| formula | symmetry | method | result |
|---|---|---|---|
| F-43m LiZnN(110) on I41/amd TaBO4(110) | - | ML-r2SCAN+rVV10 with HSE06 band edges | conduction band offset (LiZnN relative to TaBO₄) 0.0 eV |
| Ge₂H₈Co₂O₈P₂ | #14 | ML-r2SCAN+rVV10 | ratio of bulk to shear moduli (K/G) 1.8 |
| ScMg2CSb | P4/mmm | ML-r2SCAN meta-GGA | small-sphere absorption in water over the 700–1350 nm range 3.2 μm²/μm³ |
| TaLaZn₂Ge | #44 | ML-r2SCAN meta-GGA | CIE 1976 lightness 75 |